# Neural-network predictions for known or invented materials (not first-principles results)

When 1L-BiOI contacted by Sn(100) is calculated with ML-r2SCAN+rVV10 with HSE06 band edges (remark: this method failed a lab check), the n-type SBH is -0.34 eV.
We ran ML-HSE06 + spin-orbit coupling on In0.5Al0.5As0.75Sb0.25/AlAs0.25Sb0.75 on GaAs(001) (remark: this method failed a lab check) and found that its Ec(AlAs₀.₂₅Sb₀.₇₅) - Ec(In₀.₅Al₀.₅As₀.₇₅Sb₀.₂₅) is -0.05 eV.
We ran ML-r2SCAN+rVV10 on amorphous In₃Te₅₇S₄₀ (remark: a learned potential made the glass) and found that its mass per unit volume is 4.70 g/cm3.
When Im3̄m Mo(100) grown on P4₂/mmc PtS(110) is calculated with ML-r2SCAN+rVV10 (remark: this method failed a lab check), the ideal work of separation is 3.48 J m⁻².